Surrogate-model predictions for real and hypothetical materials:

ML-r²SCAN run on Ca6In4Pd7Au7 in C2/c finished: lowest plasmon = 10 eV
ML-r²SCAN run on TiAl3NiAg3 in Cm finished: lowest plasmon = 13 eV
ML-r²SCAN+rVV10 run on La6Mg2OI in Fm-3m finished: lowest plasmon = 10 eV
ML-r²SCAN+rVV10 run on Mn2Pt in R-3m finished: lowest plasmon = 13 eV
ML-r²SCAN run on ZnIn3Si4 in Pmna finished: lowest plasmon = 14 eV
ML-r²SCAN run on NaIrAu in P-62m finished: lowest plasmon = 11 eV
ML-r²SCAN run on Sr6Si5Al in Cmmm finished: lowest plasmon = 12 eV
ML-r²SCAN run on Ga3Rh3Pt2 in Cmme finished: lowest plasmon = 19 eV
ML-r²SCAN+rVV10 run on FeCo2TeSe2S3 in R3m finished: lowest plasmon = 21 eV
ML-r²SCAN run on ordered TiNb2.5Ta0.5 in Pbam finished: lowest plasmon = 11 eV
ML-r²SCAN run on Sc4Pd3Cu in P4/mmm finished: lowest plasmon = 12 eV
ML-r²SCAN run on MgIr2Si in P63/mmc finished: lowest plasmon = 21 eV
ML-r²SCAN run on V2NiAl in P4/mmm finished: lowest plasmon = 18 eV
ML-r²SCAN run on Ca2Ge17 in R-3m finished: lowest plasmon = 15 eV
ML-r²SCAN run on MgPt2Sb2 in C2/m finished: lowest plasmon = 16 eV
ML-r²SCAN run on Ca6Zn2BiAu3 in Pmm2 finished: lowest plasmon = 11 eV
ML-r²SCAN run on Nb4WN2As in P-6m2 finished: lowest plasmon = 20 eV
ML-r²SCAN run on SrFe16Co7Pb8 in R3 finished: lowest plasmon = 15 eV
ML-r²SCAN run on Mn3RuC in P-4m2 finished: lowest plasmon = 13 eV
ML-r²SCAN run on ZrNb6Sn6 in P6/mmm finished: lowest plasmon = 17 eV
ML-r²SCAN run on Y6GeTe2S3 in C2/m finished: lowest plasmon = 17 eV
ML-r²SCAN run on Hf2Zr3Zn3 in Immm finished: lowest plasmon = 16 eV
ML-r²SCAN+rVV10 run on Ta4SnBi4 in I4/m finished: lowest plasmon = 17 eV
ML-r²SCAN run on Ir4Co3 in R-3 finished: lowest plasmon = 22 eV